# Neural-network predictions for materials that may not exist (not first-principles results)

crystal & theory & remark & Young's modulus [GPa] \\
\hline
glassy 82.5SiO$_{2}$·14.4ZnO·3.1B$_{2}$O$_{3}$ & ML-r2SCAN+rVV10 & a learned potential made the glass & 58 \\